| Crystal | Symmetry | Method | Result |
|---|---|---|---|
| dysprosium sesquiselenide | P31c | ML-DFT-r2SCAN | hole effective mass m_h* 0.67 mₑ |
| Fr3Na2LiSn3S6 | P-3 | ML-r2SCAN+rVV10 | hole effective mass m_h* 1.64 mₑ |
| triberyllium dinitride | P2_13 | ML-r2SCAN+rVV10 | hole effective mass m_h* 1.39 mₑ |
| Sn2P2O6 | R-3 | ML-r2SCAN+rVV10 | hole effective mass m_h* 0.71 mₑ |
| Mg3V8SiSe16O43 | P-62m | ML-DFT-r2SCAN | hole effective mass m_h* 15.4 mₑ |
| C7H5TaSI | P21/c | ML-r2SCAN+rVV10 | hole effective mass m_h* 5.4 mₑ |
| RbBi(SCP)4 | P1 | ML-DFT-r2SCAN | hole effective mass m_h* 2.23 mₑ |
| SrMgS2 | Pnma | ML-r2SCAN, averaged at 300 K, over all directions | mean hole effective mass m_h* 1.07 mₑ |
| KSnPaS4 | P21 | ML-r2SCAN+rVV10 | hole effective mass m_h* 1.07 mₑ |
| Zn4SeS3 | P-43m | ML-DFT-r2SCAN | hole effective mass m_h* 0.77 mₑ |
| CsRb2Sb2Cl9 | P-3m1 | ML-r2SCAN+rVV10 | hole effective mass m_h* 0.87 mₑ |
| CaInVF6 | P312 | ML-r2SCAN+U | hole effective mass m_h* 3.4 mₑ |